Properties predicted by machine learning for possibly hypothetical materials.

With ML-r2SCAN meta-GGA, we obtain for Cs2ZnCd4Te8 (space group I-4) an ε_inf of 7.10.
Calculations on C12H7BrCl2O3S (space group P-1) with ML-HSE06 hybrid DFT yield a predicted VBM–CBM gap of 4.24 eV.
With ML-r2SCAN meta-GGA, we obtain for the TbRu2P2(100) surface (space group I4/mmm) an E_surf of 1.59 J/m^2.
Calculations on Nb6Ge2Pb4O13 (space group P4_2/mnm) with ML-HSE06 hybrid DFT yield a predicted VBM–CBM gap of 0.06 eV.
With ML-r2SCAN meta-GGA, we obtain for F-terminated diamond(001) with a Be overlayer an interfacial energy σ of -2.48 J/m^2.
Calculations on MgHfIr4Ga2 (space group P4/mmm) with ML-r2SCAN meta-GGA yield a bulk modulus B_0 of 226 GPa.
Calculations on the NiAl(110)–1L WSSe (Se side down) interface with ML-r2SCAN+rVV10 with HSE06 band edges (remark: this method failed a lab check) yield a Φ_Bn of 1.08 eV.
Calculations on Y5BAs3 (space group Cmcm) with ML-DFT (PBEsol) yield a predicted VBM–CBM gap of 0.00 eV.
With ML-r2SCAN meta-GGA, we obtain for the BeGeAs2(101) surface (space group P4_12_12) a valence band maximum below the vacuum level of 5.18 eV.
Calculations on a vacant W site (VW) in W3CSe2S3 (space group Pca2_1) with ML-r2SCAN+rVV10 with HSE06 band edges (remark: further charges may be stable) yield an acceptor ionization energy (-/0) of 0.61 eV.
Calculations on AlCd3InO6 (space group Cmc2_1) with ML-HSE06 hybrid DFT yield a total (electronic + ionic) dielectric constant of 11.2.
With ML-DD-RSH-CAM, we obtain for a Li-on-Cd substitution (LiCd) in hexagonal CsCdBr3 (remark: further charges may be stable) an acceptor ionization energy (-/0) of 1.52 eV.
With an ML model of a learned potential, we obtain for gallium-arsenic-antimony-sulfur glass (12 at.% Ga, 32 at.% As, 6 at.% Sb and 50 at.% S) a density of 3.58 g/cc.
Calculations on Ta4Co (space group P-1) with ML-r2SCAN meta-GGA yield a formation energy per atom of -0.03 eV atom⁻¹.
Calculations on the InP/AlxGa1−xAs (x = 0.5) heterojunction, (001) orientation, at the in-plane lattice constant of In0.375Al0.625As with ML-HSE06 + spin-orbit coupling (remark: this method failed a lab check) yield a valence band step from Al0.5Ga0.5As to InP of -0.25 eV.
Calculations on the GaAs1−xSbx (x = 0.625)/In0.8125Ga0.1875As0.4375P0.5625 heterojunction, (001) orientation, at the in-plane lattice constant of GaSb with ML-HSE06 + spin-orbit coupling (remark: this method failed a lab check) yield a valence band step from In0.8125Ga0.1875As0.4375P0.5625 to GaAs0.375Sb0.625 of 0.53 eV.
Calculations on bilayer CsSe with ML-r2SCAN+rVV10 (remark: this method failed a lab check) yield an energy per unit area required to separate the layers of 0.261 J/m^2.
Calculations on the (211) surface of Fr2KBiF6 (space group Fm-3m) (from the bulk band edges) with ML-HSE06 hybrid DFT yield a valence band maximum below the vacuum level of 6.44 eV.
Calculations on Mn in Al at 650 K with ML-r2SCAN meta-GGA yield a free energy of solute segregation to grain boundaries of -0.09 eV.
Calculations on Lu2Ge2WO10 (space group R3) with ML-r2SCAN meta-GGA yield a total (electronic + ionic) dielectric constant of 15.8.
Calculations on Sn20.5Ge11.3Zn2.4O65.9 glass with ML-r2SCAN+rVV10 (remark: a learned potential made the glass) yield an energy of formation from the elements of -1.69 eV atom⁻¹.
With ML-r2SCAN meta-GGA, we obtain for Si(001) with a WGe2 overlayer, with Sn segregation an interfacial energy σ of 1.14 J/m^2.
With ML-r2SCAN+rVV10, we obtain for monolayer PdSe2 on TiC(100) a work of separation without relaxation of 0.98 J/m^2.
With ML-r2SCAN+rVV10 with HSE06 band edges, we obtain for the rhombohedral BaSnF6(10-10)/orthorhombic La3TaO7(100) interface, fit 3 a valence band step from La3TaO7 to BaSnF6 of -5.14 eV.
With ML-r2SCAN+rVV10 with HSE06 band edges, we obtain for Li on Sr's site in SrSiSb2 (space group I-42d) (in the growth that favours it most) (remark: further charges may be stable) a defect formation energy at mid-gap of 0.30 eV.
With ML-r2SCAN meta-GGA, we obtain for Ti9Te2 (space group Pbam) a formation energy per atom of -0.31 eV atom⁻¹.
Calculations on SrMgZnS3 (space group Pmn2_1) with ML-r2SCAN meta-GGA yield an ε_inf of 4.57.
Calculations on the In0.5Al0.125Ga0.375As/CdxMg1−xS (x = 0.4375) heterojunction, (110) orientation, at the in-plane lattice constant of GaAs with ML-HSE06 + spin-orbit coupling (remark: this method failed a lab check) yield a valence band step from Cd0.4375Mg0.5625S to In0.5Al0.125Ga0.375As of 2.11 eV.
With ML-r2SCAN meta-GGA, we obtain for ThNi2As2C (space group I4/mmm) a resistivity ρ at 300 K of 41.9 μΩ·cm.
Calculations on LaScO3/KPaO3 on PrScO3(001) with an ML model of a dielectric-dependent hybrid + spin-orbit coupling (remark: this method failed a lab check) yield a valence band step from KPaO3 to LaScO3 of -0.02 eV.
With ML-r2SCAN meta-GGA, we obtain for Ca3Co2O7 (space group Cmc2_1) a formation energy per atom of -2.17 eV atom⁻¹.
With ML-HSE06 + spin-orbit coupling, we obtain for the MgS/In0.1875Al0.75Ga0.0625As0.625Sb0.375 heterojunction, (001) orientation, at the in-plane lattice constant of InP (remark: this method failed a lab check) a conduction band step from MgS to In0.1875Al0.75Ga0.0625As0.625Sb0.375 of -0.03 eV.